Estimated by a model fitted to DFT

Pm-3m HfIr3 (100) deposited on P4/nmm WO3 (001) / ML-estimated r2SCAN+rVV10 (remark: this method failed a lab check: work of separation) / work of separation W_sep: 1.96 J/m²
Fm-3m Ir (111) deposited on C2/c LaNbO4 (010) / ML-estimated r2SCAN+rVV10 (remark: this method failed a lab check: work of separation) / work of separation W_sep: 1.13 J/m²
I4/m Zr5Te4 (100) deposited on I-42d CaGeN2 (110) / ML-estimated r2SCAN+rVV10 (remark: this method failed a lab check: work of separation) / work of separation W_sep: 0.73 J/m²
P-1 Te3SeO8 (001) deposited on P-3m1 CaMg2Sb2 (0001) / ML-estimated r2SCAN+rVV10 / work of separation W_sep: 0.56 J/m²
Fm-3m Pt (100) deposited on Fd-3m LaPt2 (111) / ML-estimated r2SCAN+rVV10 / work of separation W_sep: 4.43 J/m²
Imm2 Cu2GeTe3 (121) deposited on P6/mmm SrAg5 (10-10) / ML-estimated r2SCAN+rVV10 / work of separation W_sep: 1.65 J/m²
Pnma PtSi (101) deposited on Pnma GdScO3 (100) / ML-estimated r2SCAN+rVV10 (remark: this method failed a lab check: work of separation) / work of separation W_sep: 1.41 J/m²
P4/mmm MnGa (001) deposited on Pm-3m ErMg (100) / ML-estimated r2SCAN+rVV10 / work of separation W_sep: 2.7 J/m²
P63/mmc Os (0001) deposited on Pm-3m LaPb3 (100) / ML-estimated r2SCAN+rVV10 / work of separation W_sep: 2.85 J/m²
P63/mmc Hf2S (0001) deposited on Fm-3m TiN (100) / ML-estimated r2SCAN+rVV10 / work of separation W_sep: 3.15 J/m²
R-3m Bi (0001) deposited on P63mc CdSe (11-20) / ML-estimated r2SCAN+rVV10 (remark: this method failed a lab check: work of separation) / work of separation W_sep: 0.3 J/m²
Fd-3m PrPt2(110) on P63mc AlN(11-20) / ML-estimated r2SCAN+rVV10 (remark: this method failed a lab check: work of separation) / work of separation W_sep: 2.19 J/m²
I-43d Y2C3(100) on P-4m2 InGaP2(112) [zincblende (110)] / ML-estimated r2SCAN+rVV10 (remark: this method failed a lab check: work of separation) / work of separation W_sep: 1.5 J/m²
Pm-3m HoHg (100) deposited on P42/n Zr3Ge (100) / ML-estimated r2SCAN+rVV10 / work of separation W_sep: 2.93 J/m²
F-43m BAs (110) deposited on F-43m AlP (110) / ML-estimated r2SCAN+rVV10 / work of separation W_sep: 1.44 J/m²
Fm-3m SrCl2(111) on Cccm SrGa2Te4(010) / ML-estimated r2SCAN+rVV10 / work of separation W_sep: 0.27 J/m²
P63/mmc Co (0001) deposited on Pm-3n Nb3Pt (111) / ML-estimated r2SCAN+rVV10 / work of separation W_sep: 4.01 J/m²
Pbcn W2C(010) on Pm-3m CsPbBr3(110) / ML-estimated r2SCAN+rVV10 (remark: this method failed a lab check: work of separation) / work of separation W_sep: 1.64 J/m²
R32 Ni3Se2 (10-11) deposited on P21/c As2Se3 (010) / ML-estimated r2SCAN+rVV10 (remark: this method failed a lab check: work of separation) / work of separation W_sep: 0.51 J/m²
Fm-3m CaSe (100) deposited on Fd-3m CoAl2O4 (100) / ML-estimated r2SCAN+rVV10 / work of separation W_sep: 1.51 J/m²
P4/mmm FePt (100) deposited on P21/c Bi2O3 (10-1) / ML-estimated r2SCAN+rVV10 (remark: this method failed a lab check: work of separation) / work of separation W_sep: 1.62 J/m²
Pbam Ru5Si3 (100) deposited on I4/mmm Gd2BiO2 (001) / ML-estimated r2SCAN+rVV10 / work of separation W_sep: 3.24 J/m²
Im-3m Nb (110) deposited on I4/mcm Ta2B (001) / ML-estimated r2SCAN+rVV10 / work of separation W_sep: 5.01 J/m²
Cmcm YGe3 (010) deposited on P4/nmm TaMoN (001) / ML-estimated r2SCAN+rVV10 / work of separation W_sep: 1.82 J/m²
Fm-3m YP (100) deposited on P63mc CdS (10-10) / ML-estimated r2SCAN+rVV10 (remark: this method failed a lab check: work of separation) / work of separation W_sep: 0.79 J/m²
P63/mmc Nb2GaC (0001) deposited on Fd-3m PrPt2 (100) / ML-estimated r2SCAN+rVV10 / work of separation W_sep: 3.96 J/m²
Pm-3m NbIr3 (100) deposited on Pnma FeB (210) / ML-estimated r2SCAN+rVV10 / work of separation W_sep: 5.41 J/m²
P-3m1 SnS2 (0001) deposited on F-43m SiC (110) / ML-estimated r2SCAN+rVV10 / work of separation W_sep: 0.85 J/m²
NbSi2 (0001) (C40 structure)/Y (0001) interface / ML-estimated r2SCAN+rVV10 (remark: this method has passed no lab check, and failed one on pairs that react) / work of separation W_sep: 3.21 J/m²
R-3m GaGeTe (0001) deposited on I41/amd ScVO4 (100) / ML-estimated r2SCAN+rVV10 / work of separation W_sep: 0.32 J/m²
Im-3m Li (110) deposited on Ibam Ba2ZnAs2 (010) / ML-estimated r2SCAN+rVV10 (remark: this method failed a lab check: work of separation) / work of separation W_sep: 0.64 J/m²
Pnma Co2Si (100) deposited on P63mc MgTe (10-10) / ML-estimated r2SCAN+rVV10 (remark: this method failed a lab check: work of separation) / work of separation W_sep: 1.52 J/m²